Estimates for ideal, clean interfaces

Crystal  Method  Remark  Result
tetragonal TiAl$_3$(101) on top of orthorhombic FeAl$_6$(111)  ML-estimated r²SCAN+rVV10  -  work per unit area to separate the interface into two free surfaces 2.9 J m-2
I4/mmm In(101) on Pa-3 PdSb2(111)  ML-estimated r²SCAN+rVV10  -  work per unit area to separate the interface into two free surfaces 2.1 J m-2
Cd(0001) on WO3(001) (monoclinic tungsten trioxide structure)  ML-estimated r²SCAN+rVV10  this method failed a lab check: a work of adhesion's change between two substrates  reversible work per unit area to separate the interface into two free surfaces 0.6 J m-2
L10 NbIr(101) on top of C15 MgCu$_2$(100)  ML-estimated r²SCAN+rVV10  -  work per unit area to separate the interface into two free surfaces 3.3 J m-2
Fd-3m LiZn(111) on Pm-3m LaZn(110)  ML-estimated r²SCAN+rVV10  -  work per unit area to separate the interface into two free surfaces 1.4 J m-2
hexagonal V$_2$AlC(10$\bar{1}$0) on top of rutile IrO$_2$(100)  ML-estimated r²SCAN+rVV10  -  work per unit area to separate the interface into two free surfaces 3.2 J m-2
hexagonal TaSi$_2$(0001) on top of hexagonal PbI$_2$(0001) [4H polytype]  ML-estimated r²SCAN+rVV10  this method failed a lab check: work of separation  work per unit area to separate the interface into two free surfaces 0.8 J m-2
hexagonal Pr(0001) on top of SiC(111)B [F$\bar{4}$3m]  ML-estimated r²SCAN+rVV10  this method failed a lab check: work of separation  work per unit area to separate the interface into two free surfaces 3.9 J m-2
hexagonal BN(0001) on top of orthorhombic PdP$_2$O$_6$(010)  ML-estimated r²SCAN+rVV10  -  work per unit area to separate the interface into two free surfaces 0.3 J m-2
P63/mmc Be(0001) on I41/amd Sn(101)  ML-estimated r²SCAN+rVV10  -  work per unit area to separate the interface into two free surfaces 1.4 J m-2
cubic Fe$_4$N(111) on top of orthorhombic SrZnO$_2$(001)  ML-estimated r²SCAN+rVV10  this method failed a lab check: work of separation  work per unit area to separate the interface into two free surfaces 2.2 J m-2
R-3 Ba2BiSbO6(01-12) on Cmce Ba2PdF6(100)  ML-estimated r²SCAN+rVV10  -  work per unit area to separate the interface into two free surfaces 1 J m-2
monoclinic TaSe$_3$(10$\bar{1}$) on top of orthorhombic Cu$_2$GeTe$_3$(101)  ML-estimated r²SCAN+rVV10  -  work per unit area to separate the interface into two free surfaces 0.3 J m-2
tetragonal NbAs(103) on top of rhombohedral RbSmO$_2$(10$\bar{1}$4)  ML-estimated r²SCAN+rVV10  this method failed a lab check: work of separation  work per unit area to separate the interface into two free surfaces 0.9 J m-2
P-3m1 Pd3P2S8(0001) on P-31m InSiTe3(0001)  ML-estimated r²SCAN+rVV10  -  work per unit area to separate the interface into two free surfaces 0.1 J m-2
hexagonal Sc$_5$Ge$_3$(10$\bar{1}$0) on top of tetragonal TaMoN(001)  ML-estimated r²SCAN+rVV10  -  work per unit area to separate the interface into two free surfaces 2.2 J m-2